Machine-learning estimates, not calculations

[surrogate r2SCAN+rVV10] Pd(001) on B-ended ZrB2(0001) (aluminium diboride structure) (remark: this method has passed no lab check, and failed one on pairs that react): W_sep = 4.77 J/m2